A fitted model's guesses.

## La4Ti2ReO12 in R-3
ML-HSE06 results
estimated energy gap: 2.14 eV

## H4C2IN2ClO4 in P-3m1
ML-HSE06 results
estimated energy gap: 3.71 eV

## monoclinic ZrS2O8 in C2/c
ML-HSE06 results
estimated energy gap: 5.71 eV

## orthorhombic Ca3Mg3SnSe8 in Pbcm
ML-HSE06 results
estimated energy gap: 1.42 eV

## orthorhombic BeGaAlO4 in Pbam
ML-DD-r²SCANH with spin-orbit coupling results
estimated energy gap: 8.21 eV

## rhombohedral KInO2 in R-3m
ML-HSE06 results
estimated energy gap: 3.78 eV

## rhombohedral K5B(CN)4 in R3m
ML-HSE06 results
estimated energy gap: 4.46 eV

## monoclinic Ag2BaSiTe2S2 in C2
ML-HSE06 results
estimated energy gap: 1.39 eV

## monoclinic CaCu2SnS4 in P21
ML-HSE06 results
estimated energy gap: 1.81 eV

## monoclinic C9H10ClNO3 in Cc
ML-HSE06 results
estimated energy gap: 3.99 eV

## triclinic Ba4Nb2O9 in P-1
ML-HSE06 results
estimated energy gap: 4.76 eV

## tetragonal Ba2Ca3PaS10 in I4mm
ML-HSE06 results
estimated energy gap: 0.88 eV

## U3Pt3Sb4 in I-43d
ML-HSE06 results
estimated energy gap: 0.64 eV

## CsBiCuCl6 in Cm
ML-HSE06 results
estimated energy gap: 2.67 eV

## Ge2Pt2SbAs in Pm
ML-HSE06 results
estimated energy gap: 0.00 eV

## hexagonal IrNiO3 in P6322
ML-HSE06 results
estimated energy gap: 0.04 eV

## monoclinic YSN3 in C2/c
ML-GW (G0W0 from r²SCAN) results
estimated energy gap: 4.90 eV

## Hg2AtF in P-421m
ML-HSE06 results
estimated energy gap: 1.22 eV

## hexagonal Ca6La2Cu6Si3Pd3 in P63/mmc
ML-HSE06 results
estimated energy gap: 0.00 eV

## hexagonal BiTeCl (bismuth tellurochloride) in P63mc
ML-HSE06 results
estimated energy gap: 1.77 eV

## K2AgAuO4 in Amm2
ML-GW (G0W0 from r²SCAN) results
estimated energy gap: 2.99 eV

## monoclinic BaBi in C2/m
ML-HSE06 results
estimated energy gap: 0.00 eV

## CuZr2O4 in C2/c
ML-HSE06 results
estimated energy gap: 0.70 eV

## triclinic Ca5Al2Te3As8 in P1
ML-HSE06 results
estimated energy gap: 1.02 eV

## rhombohedral LiIrF6 in R-3
ML-HSE06 results
estimated energy gap: 1.93 eV

## cubic Sr4In2BiBO10 in Pm-3m
ML-HSEsol results
estimated energy gap: 2.29 eV

## monoclinic NbCrTeO6 in C2
ML-HSE06 results
estimated energy gap: 2.74 eV

## orthorhombic TlAcMn2O6 in Imm2
ML-HSE06 results
estimated energy gap: 0.00 eV

## orthorhombic RuCrSnO6 in Cmc21
ML-HSE06 results
estimated energy gap: 1.44 eV

## V4O3F9 in P1
ML-HSE06 results
estimated energy gap: 2.35 eV

## trigonal RbNaPdF6 in P312
ML-HSE06 results
estimated energy gap: 4.67 eV

## hexagonal LiAlZr3O8 in P63mc
ML-HSE06 results
estimated energy gap: 5.48 eV